Estimates, from a fitted model

# ML-estimated mean atomic volume [Å³]; ML-estimated thermal conductivity [W/(m K)]
Fe₀.₂Ni₀.₈Pt₃ (#221): 14.2 35.1
Sr₂Ir₀.₉₂Ru₀.₀₈O₄: 13.9 2.80
Hg₂C₂S₂O: 21 0.92
Nb₂Tl₂HAs₇O₂₄ (#11): 14.7 1.99
RbGd₀.₇₅Y₀.₂₅W₂O₈: 14.0 2.55
K3Sr5Cl3F10: 19.5 1.65
RbRh7Ge8 (P63mc): 16.4 9.8
InCu: 17.7 78